# Properties predicted by machine learning for real and hypothetical materials (not first-principles results)

With ML-HSE06, we obtain for Mn3Au6S8 (R-3m) a predicted energy band gap of 0.00 eV.